Rough figures, taken from calculations and perturbed at random.

Result for the zinc-blende BN(110)/Ba3W2O9(01-12) heterointerface, approximate r2SCAN+rVV10 with HSE06 band edges level, E_v(BN) - E_v(Ba3W2O9): 0.98 eV.
With exchange and correlation described by approximate r2SCAN+rVV10 with HSE06 band edges, the E_v(Te2O5) - E_v(InSe) for P21 Te2O5(001) on P-6m2 InSe(0001) is about -2.66 eV.
The entry for the BaS3(100)/hexagonal CdS(10-10) heterointerface records the approximate r2SCAN+rVV10 with HSE06 band edges E_v(BaS3) - E_v(CdS) as about 0.94 eV.
Method: approximate r2SCAN+rVV10 with HSE06 band edges; property: E_v(La2Zr2O7) - E_v(BaMg2P2); structure: Fd-3m La2Zr2O7(110) on P-3m1 BaMg2P2(0001); value: about -3.4 eV.
The E_v(ZrO2) - E_v(Rb2S5) for the monoclinic ZrO2(11-1)/Rb2S5(001) heterointerface, according to approximate r2SCAN+rVV10 with HSE06 band edges, is about -1.5 eV.
